Estimates, from a fitted model

# ML-estimated volume per atom [Å³ per atom]; ML-estimated thermal expansion coefficient [10⁻⁶/K]; ML-estimated formation enthalpy [eV/atom]; ML-estimated point of fusion [K]
PtTa2MgRb2F18 is 15.26, 21.5, -3.03, 800
Cr4NbClO8 is 11.75, 7.4, -2.41, 2108
WAl3H5S3Cl4 is 19.67, 20.9, -0.89, 556
cesium cobalt chloride CsCoCl4 is 29.3, 29.9, -1.43, 621
KSi3N7O3 is 14.08, 15.8, -1.10, 959
samarium europium hydride Sm0.95Eu0.05H3 is 10.43, 14.2, -0.61, 1263
In2Te3MoO12 is 13.94, 14.8, -1.52, 1111
Tb-Li compound TbLi is 26.8, 19.9, 0.02, 945
BaIF10 is 15.57, 26.9, -2.18, 430
LiPSe2 is 21.0, 23.6, -0.63, 766
zirconium yttrium fluoride ZrYF6 is 18.36, 2.5, -3.99, 1364
HBS2O6 (C2/m, no. 12) is 12.35, 26.4, -1.46, 469
V2CsPSe10 is 27.6, 23.7, -0.56, 857
Hf2La5BBr7 is 29.9, 17.6, -1.64, 1337
strontium ruthenium nitride SrRu9N5 is 12.04, 8.6, -0.03, 1729
strontium gallium nitride Sr3Ga2N4 is 16.01, 10.9, -0.83, 1661
Lu0.95Ho0.05Pd2Sn is 18.43, 15.1, -0.94, 1750
magnesium aluminum tantalum oxide Mg2AlTaO6 is 10.07, 7.5, -3.22, 2096
C9Mn3O9S2 is 15.63, 11.2, -0.90, 894
CsSbBrF3 is 24.6, 31.9, -2.27, 585
MoLiCsH4O6 is 13.58, 26.9, -1.64, 661
Ru-W-Ir compound Ru2W2Ir is 14.53, 6.2, -0.17, 2491
scandium manganese iron oxide Sc0.6Mn0.4FeO3 is 10.60, 9.0, -2.44, 1764
thallium aluminum oxide TlAl3O5 (P212121, no. 19) is 13.74, 7.9, -2.94, 1486
gadolinium tin germanide GdSn2Ge2 is 23.1, 14.9, -0.44, 1042
Ni2Li3H5SI2N4 (P-1, no. 2) is 14.61, 22.1, -0.48, 766
potassium hexachloroniobate(V) is 27.8, 34.2, -1.65, 625
bismuth beryllium oxide Bi2BeO4 is 14.35, 12.2, -1.71, 1198
Ag3SBr0.3I0.7 is 23.0, 21.4, -0.20, 914
C6CuH4I is 13.36, 25.4, 0.13, 662
Gd-Mg compound Gd2Mg is 30.0, 14.9, -0.12, 1159
P63/mmc Ga0.958In0.0386Pb0.0008Se1.0026 is 24.5, 9.7, -0.84, 1185